Estimates for ideal, clean interfaces

[ML-estimated r2SCAN+rVV10] I41md NbAs(101) on Pnma Co2Si(100): work of separation = 4.04 J/m²